Estimated by a model fitted to DFT

- rock-salt TaC, Zn_C bound to a nearest-neighbour C vacancy: ML-estimated r2SCAN hopping barrier for long-range diffusion 5.69 eV